{"formula": "VS2/GaTe monolayer", "xc": "ML-r2SCAN+rVV10", "work of adhesion W_adh for rigid separation [J m⁻²]": 0.3}
{"formula": "PtBr2", "sg": "P21/c", "xc": "ML-r2SCAN+rVV10", "conduction-band effective mass [m0]": 1.2}
{"formula": "Cs3AuSi4", "sg": "Pmmn", "case": "(010) surface", "xc": "ML-r2SCAN meta-GGA", "ionization potential (IP) [eV]": 1.6}
{"formula": "amorphous Se80Ta20 oxynitride with 40% N", "xc": "ML-HSE06 hybrid DFT", "remark": "a learned potential made the glass", "predicted band gap including tail states [eV]": 2.9}
{"formula": "NaTl2Br3", "sg": "I4/mmm", "xc": "ML-HSE06 hybrid DFT", "predicted bandgap [eV]": 3.1}
{"formula": "Li2Mn5Ni3 (102) surface", "sg": "P4/mmm", "xc": "ML-RPBE", "energy of hydrogen adsorption with the revised Perdew–Burke–Ernzerhof (RPBE) functional [eV]": -0.6}
{"formula": "Y3S4", "sg": "R-3", "xc": "ML-r2SCAN meta-GGA", "bulk resistivity at room temperature [micro-ohm cm]": 77}
{"formula": "Th6Ru23", "sg": "Fm-3m", "case": "(111) surface", "xc": "ML-r2SCAN meta-GGA", "E_surf [J m⁻²]": 2.0}
{"formula": "junction between InxGa1−xAs (x = 0.875) and InAs1−xPx (x = 0.6875) on InP(001)", "xc": "ML-HSE06 + spin-orbit coupling", "remark": "this method failed a lab check", "conduction band offset E_c(InAs0.3125P0.6875) − E_c(In0.875Ga0.125As) [eV]": 0.3}
{"formula": "a-Ta0.6As0.4O2.5/GaN stack", "xc": "ML-r2SCAN with hybrid band edges", "remark": "a learned potential made the glass; this method failed a lab check", "conduction band offset E_c(Ta0.6As0.4O2.5) − E_c(GaN) [eV]": 1.5}
{"formula": "amorphous Ge35Sb29Se36", "xc": "ML-r2SCAN+rVV10", "remark": "a learned potential made the glass", "E_form [eV per atom]": 0.0}
{"formula": "Ba3Sc2WO9 (10-11) surface", "sg": "P-3m1", "case": "from the bulk band edges", "xc": "ML-HSE06 hybrid DFT", "ionization potential (IP) [eV]": 5.7}